Machine-learning estimates, not calculations

At the ML-predicted HSE06 level, Be substituting for Hf next to Te substituting for O in monoclinic HfO2 (P21/c) (remark: shallow levels aren't counted) shows a E(+4/+2) − E_VBM of 1.43 eV.

According to estimated HSE06, the Al-on-Si substitution and a single K interstitial on neighbouring sites in β-Si3N4 (remark: shallow levels aren't counted) has a transition level for 0/-2 relative to the VBM of 5.34 eV.

According to surrogate HSE06, substitutional gallium on the silicon sublattice beside silver replacing a silicon atom in diamond cubic Si (Fd-3m) (remark: shallow levels aren't counted) has a +1/0 thermodynamic level (from VBM) of 0.12 eV.

According to estimated HSE06, an extra H atom between lattice sites adjacent to Al on the C sublattice in beta-SiC (remark: shallow levels aren't counted) has a transition level above valence band (+2/+1) of 0.41 eV.

According to ML-estimated HSE06, a missing O atom next to a Li interstitial in α-quartz SiO2 (P3221) (remark: shallow levels aren't counted) has a position of the +1/0 level above the VBM of 5.91 eV.

According to surrogate HSE06, one Be atom in an interstitial position as a nearest neighbour of O substituting for N in sinoite (Si2N2O) (remark: shallow levels aren't counted) has an energy of the -1/-2 transition above the valence band top of 6.23 eV.

According to ML-estimated HSE06, the Ti_Ga-Cu_i pair in alpha-GaN (remark: shallow levels aren't counted) has a ε(+2/+1) − E_V of 2.2 eV.

At the ML-HSE06 level, the Nb_Al-Be_i complex in theta-Al2O3 (remark: shallow levels aren't counted) shows a ε(+3/+2) above the valence band maximum of 2.96 eV.

At the ML-predicted HSE06 level, a complex of an extra, interstitial Cr atom and a K_i interstitial in HfZrO4 (Pc) (an ordered alloy) (remark: shallow levels aren't counted) shows a position of the +5/+4 level above the VBM of 1.13 eV.

At the estimated HSE06 level, an extra, interstitial Zn atom beside a Re_Zn substitution in wurtzite ZnO (remark: shallow levels aren't counted) shows a ε(+4/+3) above the valence band maximum of 1.14 eV.

At the surrogate HSE06 level, the S_As substitutional defect in the first coordination shell of Ge at a site normally held by Ga in ZB GaAs (remark: shallow levels aren't counted) shows a transition level above valence band (+2/0) of 0.93 eV.

At the ML-predicted HSE06 level, one Be atom in an interstitial position next to Re substituting for Ti in anatase TiO2 (I41/amd) (remark: shallow levels aren't counted) shows a transition level above valence band (+4/+3) of 2.78 eV.

According to surrogate HSE06, Zr on the Al sublattice next to Mg substituting for Al in zinc-blende AlAs (remark: shallow levels aren't counted) has a 0/-1 ionization level above the VBM of 2.09 eV.

According to ML-HSE06, a vacancy left by a missing P atom and the P monovacancy side by side in zinc-blende GaP (F-43m) (remark: shallow levels aren't counted) has a ε(0/-2) above the valence band maximum of 1.38 eV.

At the ML-HSE06 level, Se at a N site beside a Mg atom occupying an Al site in 2H-AlN (remark: shallow levels aren't counted) shows a +2/0 ionization level above the VBM of 0.66 eV.

At the estimated HSE06 level, B on La's site next to Mo on La's site in hexagonal La2O3 (remark: shallow levels aren't counted) shows a transition level above valence band (0/-1) of 4.28 eV.